# Approximate values from a learned model

ML-r²SCAN gives crystalline HfYN2 on amorphous HfO2 (remark: a learned potential made the glass) an unrelaxed Wad of 2.5 J/m^2.
ML-r²SCAN gives Ir3Ba on amorphous Al2O3 (remark: a learned potential made the glass) an unrelaxed Wad of 1.4 J/m^2.
ML-r²SCAN predicts that crystalline NbScN2/HfSiO4, interfacial oxygen 4.5 nm⁻² (remark: a learned potential made the glass) has an unrelaxed Wad of 3.3 J/m^2.
ML-r²SCAN gives NbV/SiO2 (remark: a learned potential made the glass) an unrelaxed Wad of 2.4 J/m^2.
ML-r²SCAN gives largely disordered NiHf/ZrO2, interfacial oxygen 7 nm⁻² (remark: a learned potential made the glass) an unrelaxed Wad of 4.1 J/m^2.
ML-r²SCAN predicts that RhZr/HfO2 (remark: a learned potential made the glass) has an unrelaxed Wad of 3.2 J/m^2.
ML-r²SCAN gives RuMo/HfO2 (remark: a learned potential made the glass) an unrelaxed Wad of 2.5 J/m^2.
ML-r²SCAN predicts that Au3Ag/HfSiO4 (remark: a learned potential made the glass) has an unrelaxed Wad of 0.3 J/m^2.
ML-r²SCAN gives IrRe/HfO2 (remark: a learned potential made the glass) an unrelaxed Wad of 2.3 J/m^2.
ML-r²SCAN gives HfY/HfSiO4 (remark: a learned potential made the glass) an unrelaxed Wad of 2.9 J/m^2.
ML-r²SCAN predicts that largely disordered LaRu/Al2O3 (remark: a learned potential made the glass) has an unrelaxed Wad of 3.2 J/m^2.
ML-r²SCAN gives CaRu/ZrO2, interfacial oxygen 4.5 nm⁻² (remark: a learned potential made the glass) an unrelaxed Wad of 3.2 J/m^2.